{"formula": "film of CoHf on a-HfO2, with 4.5 interfacial O atoms per nm²", "xc": "ML-DFT (r2SCAN)", "remark": "a learned potential made the glass", "work of separation with slabs frozen at the interface geometry [J/m^2]": 3.8}
{"formula": "film of crystalline Ru3Mo on a-ZrO2, with 7 interfacial O atoms per nm²", "xc": "ML-DFT (r2SCAN)", "remark": "a learned potential made the glass", "work of separation with slabs frozen at the interface geometry [J/m^2]": 2.2}
{"formula": "ZrSi3 on amorphous ZrO2", "xc": "ML-DFT (r2SCAN)", "remark": "a learned potential made the glass", "work of separation with slabs frozen at the interface geometry [J/m^2]": 1.8}
{"formula": "film of largely disordered BeMg on a-HfSiO4, with 2 interfacial O atoms per nm²", "xc": "ML-DFT (r2SCAN)", "remark": "a learned potential made the glass", "work of separation with slabs frozen at the interface geometry [J/m^2]": 2.3}
{"formula": "Nb3Mo on amorphous HfSiO4", "xc": "ML-DFT (r2SCAN)", "remark": "a learned potential made the glass", "work of separation with slabs frozen at the interface geometry [J/m^2]": 2.0}
{"formula": "film of Ca on a-SiO2", "xc": "ML-DFT (r2SCAN)", "remark": "a learned potential made the glass", "work of separation with slabs frozen at the interface geometry [J/m^2]": 3.3}
{"formula": "film of crystalline MoNi on a-HfO2", "xc": "ML-DFT (r2SCAN)", "remark": "a learned potential made the glass", "work of separation with slabs frozen at the interface geometry [J/m^2]": 2.6}
{"formula": "film of crystalline HfInN2 on a-HfO2, with 4.5 interfacial O atoms per nm²", "xc": "ML-DFT (r2SCAN)", "remark": "a learned potential made the glass", "work of separation with slabs frozen at the interface geometry [J/m^2]": 4.2}
{"formula": "film of Nb3Ta on a-ZrO2", "xc": "ML-DFT (r2SCAN)", "remark": "a learned potential made the glass", "work of separation with slabs frozen at the interface geometry [J/m^2]": 3.5}
{"formula": "largely disordered Sc3W on amorphous ZrO2 with 4.5 O/nm² between them", "xc": "ML-DFT (r2SCAN)", "remark": "a learned potential made the glass", "work of separation with slabs frozen at the interface geometry [J/m^2]": 4.7}
{"formula": "film of crystalline TiNb on a-HfO2", "xc": "ML-DFT (r2SCAN)", "remark": "a learned potential made the glass", "work of separation with slabs frozen at the interface geometry [J/m^2]": 3.8}
{"formula": "film of crystalline IrW on a-SiO2", "xc": "ML-DFT (r2SCAN)", "remark": "a learned potential made the glass", "work of separation with slabs frozen at the interface geometry [J/m^2]": 1.4}
{"formula": "film of crystalline WIr on a-ZrO2, with 4.5 interfacial O atoms per nm²", "xc": "ML-DFT (r2SCAN)", "remark": "a learned potential made the glass", "work of separation with slabs frozen at the interface geometry [J/m^2]": 3.1}
{"formula": "crystalline HfNbN2 on amorphous ZrO2", "xc": "ML-DFT (r2SCAN)", "remark": "a learned potential made the glass", "work of separation with slabs frozen at the interface geometry [J/m^2]": 1.8}
{"formula": "film of crystalline Ti3IrN4 on a-Al2O3, with 4.5 interfacial O atoms per nm²", "xc": "ML-DFT (r2SCAN)", "remark": "a learned potential made the glass", "work of separation with slabs frozen at the interface geometry [J/m^2]": 3.7}
{"formula": "film of largely disordered W3Ir on a-HfO2", "xc": "ML-DFT (r2SCAN)", "remark": "a learned potential made the glass", "work of separation with slabs frozen at the interface geometry [J/m^2]": 3.2}